Estimated by a model fitted to DFT

* tetragonal WSi2(110)/orthorhombic Sr2Nb2O7(010) interface: estimated r2SCAN+rVV10 (remark: this method failed a lab check: work of separation) ideal work of separation 1.1 J m⁻²
* cubic LaSn3(111)/hexagonal BaTiSi3O9(0001) interface: estimated r2SCAN+rVV10 (remark: this method failed a lab check: work of separation) ideal work of separation 1.4 J m⁻²
* I41/amd NbBO4(100) on I-42d CuGaSe2(101): estimated r2SCAN+rVV10 ideal work of separation 0.4 J m⁻²
* cubic Co2MnSn(111)/hexagonal Ti2AlC(0001) interface: estimated r2SCAN+rVV10 ideal work of separation 5 J m⁻²
* P42/mnm CoF2(110) on Pm-3m TlBr(110): estimated r2SCAN+rVV10 ideal work of separation 0.4 J m⁻²
* I41md NbP(101) on R-3m CuGaO2(11-20): estimated r2SCAN+rVV10 (remark: this method failed a lab check: work of separation) ideal work of separation 1.7 J m⁻²
* cubic TiN(100)/tetragonal TaNi2(001) interface: estimated r2SCAN+rVV10 ideal work of separation 4 J m⁻²
* hexagonal WN(10-10)/orthorhombic ScGe(001) interface: estimated r2SCAN+rVV10 ideal work of separation 1.7 J m⁻²
* monoclinic BaBiO3(001)/monoclinic V2O5(001) interface: estimated r2SCAN+rVV10 ideal work of separation 0.7 J m⁻²
* orthorhombic LaScO3(100)/orthorhombic HfGeTe4(010) interface: estimated r2SCAN+rVV10 ideal work of separation 0.4 J m⁻²
* orthorhombic Sr2Nb2O7(010)/cubic PbTiO3(100) interface: estimated r2SCAN+rVV10 ideal work of separation 1.3 J m⁻²
* Fm-3m Cu(110) on Fm-3m AgBr(110): estimated r2SCAN+rVV10 (remark: this method failed a lab check: work of separation) ideal work of separation 1.5 J m⁻²